# A fitted model's guesses for real and hypothetical materials

Calculations on BiVO4 (010) (C2/c) covered by Nb5B6 (010) (Cmmm) with ML-r²SCAN+rVV10 (remark: this method failed a lab check) yield a work of separation of 2.92 J/m².
With ML-RPBE, we obtain for a (001)-oriented Ba3Sr2Sc3Ga2Pd10 surface in P4/mmm an adsorption energy of OH by RPBE of -1.50 eV.
Calculations on Rh2Nb3Ga in Cm with ML-r2SCAN meta-GGA yield a resistivity at 300 K of 48 μΩ cm.
With ML-HSE06 hybrid DFT, we obtain for the point defect Li_Pb in RbPbF3 (rubidium lead fluoride) in Amm2 (remark: further charges may be stable) a transition level above valence band (0/-1) of 0.74 eV.
Calculations on a (011)-oriented Hf7Si surface in Fmmm with ML-r2SCAN meta-GGA yield a work function of 3.72 eV.
With ML-r2SCAN meta-GGA, we obtain for a (0001)-oriented Hf3C2O surface in P-3m1 a work function of 4.27 eV.
With an ML model of the study of adsorption in HSE06+D4 (starting from r²SCAN's structures), we obtain for the (110) surface of BeGaSiP3 in I-42d an adsorption energy of O by HSE06+D4 of 0.02 eV.
Calculations on a dilute Rh solute in Ir in Fm-3m with ML-r2SCAN meta-GGA yield a heat of solution from its element of -0.09 eV.
Calculations on monolayer MoSSe (S side down) on Sb(0001) with ML-r²SCAN+rVV10 with HSE06 band edges (remark: this method failed a lab check) yield an electron barrier of 0.13 eV.
Calculations on the interface of InAlSb (In fraction 0.375) with InAlSb (In fraction 0.5) on GaSb(001) with ML-HSE06 + SOC (remark: this method failed a lab check) yield an electron barrier from the first layer into the second of -0.08 eV.
With ML-r²SCAN+rVV10 with HSE06 band edges, we obtain for Cmcm TiSi2(010) on I-42d MgGeP2(100) (remark: this method failed a lab check) an electron barrier of 1.13 eV.
Calculations on WRh3 in P63/mmc with ML-PBEsol + SOC yield a resistivity at 300 K of 21.8 μΩ cm.
Calculations on SrO (100) (Fm-3m) covered by AlP (110) (F-43m) with ML-r²SCAN+rVV10 (remark: this method failed a lab check) yield a work of separation of 0.89 J/m².
Calculations on a (001)-oriented RbK(OH)2 surface in I4/m with ML-r2SCAN meta-GGA yield a surface energy of 0.24 J/m².
With ML-r²SCAN with HSE06 band edges, we obtain for YGe deposited on AlGaAs2 (110) (remark: this method failed a lab check) an electron barrier of 0.76 eV.
Calculations on the (111) surface of Fe3Cr in Pm-3m with ML-RPBE yield an adsorption energy of O by RPBE of -1.05 eV.